A fitted model's guesses for materials that may not exist (not calculations).

We ran ML-r²SCAN+U on Fe2ScO2(BO3) (Pbam) (remark: without LO-TO splitting) and found that its top optical phonon is 1279 cm⁻¹. We ran ML-DFT-r2SCAN on Ga4Na2O13Te2 (R3) (remark: without LO-TO splitting) and found that its top optical phonon is 780 cm⁻¹. When Pr2Co2SnC (Immm) is calculated with ML-DFT-r2SCAN (remark: without LO-TO splitting), the top optical phonon is 806 cm⁻¹. We ran ML-r²SCAN+rVV10 on C13H8N2O5 (P-1) (remark: without LO-TO splitting) and found that its top optical phonon is 3188 cm⁻¹. We ran ML-DFT-r2SCAN on Ag2F8SrZr (P2/m) (remark: without LO-TO splitting) and found that its top optical phonon is 536 cm⁻¹. When Al2ClGaNa4O12Si3 (Cc) is calculated with ML-r²SCANh (remark: without LO-TO splitting), the top optical phonon is 1101 cm⁻¹. When Cr4NiO8Zn (Cm) is calculated with ML-r²SCAN+U (remark: without LO-TO splitting), the top optical phonon is 682 cm⁻¹. We ran ML-DFT-r2SCAN on TaNi5Te2 (I4/mmm) (remark: without LO-TO splitting) and found that its top optical phonon is 293 cm⁻¹. We ran ML-r²SCAN+U on InMoO21Ra2V9 (R-3m) (remark: without LO-TO splitting) and found that its top optical phonon is 776 cm⁻¹. When CaSn2 (P-3m1) is calculated with ML-DFT-r2SCAN (remark: without LO-TO splitting), the top optical phonon is 193 cm⁻¹. We ran ML-DFT-r2SCAN on LiSiZn (P-6m2) (remark: without LO-TO splitting) and found that its top optical phonon is 428 cm⁻¹. When CsRb3HgF6 (R-3c) is calculated with ML-DFT-r2SCAN (remark: without LO-TO splitting), the top optical phonon is 351 cm⁻¹. When LaPS (Pnma) is calculated with ML-DFT-r2SCAN (remark: without LO-TO splitting), the top optical phonon is 404 cm⁻¹. When CaLaBiCdO6 (Pc) is calculated with ML-r²SCAN+U (remark: without LO-TO splitting), the top optical phonon is 609 cm⁻¹. When In2MgO6Sn (Pcca) is calculated with ML-DFT-r2SCAN (remark: without LO-TO splitting), the top optical phonon is 700 cm⁻¹. We ran ML-DFT-r2SCAN on AgCaSnY2 (Amm2) (remark: without LO-TO splitting) and found that its top optical phonon is 189 cm⁻¹. We ran ML-DFT-r2SCAN on C2Ca2O5 (P2_1/c) (remark: without LO-TO splitting) and found that its top optical phonon is 1630 cm⁻¹. We ran ML-r²SCAN+rVV10 on CO4Ti (P4cc) (remark: without LO-TO splitting) and found that its top optical phonon is 1677 cm⁻¹. We ran ML-DFT-r2SCAN on cadmium thioaluminate (Pc) (remark: without LO-TO splitting) and found that its top optical phonon is 483 cm⁻¹. When cubic spinel nickel rhodite is calculated with ML-DFT-r2SCAN (remark: without LO-TO splitting), the top optical phonon is 615 cm⁻¹. When NaBiIn4S8 (R3m) is calculated with ML-r²SCAN+rVV10 (remark: without LO-TO splitting), the top optical phonon is 345 cm⁻¹. We ran ML-r²SCANh on NdO4W (P2_1/c) (remark: without LO-TO splitting) and found that its top optical phonon is 840 cm⁻¹. We ran ML-DFT-r2SCAN on GaNaSi (I4_1md) (remark: without LO-TO splitting) and found that its top optical phonon is 351 cm⁻¹. When BaNaNbO6Ti (R3m) is calculated with ML-DFT-HSE06 (remark: without LO-TO splitting), the top optical phonon is 883 cm⁻¹.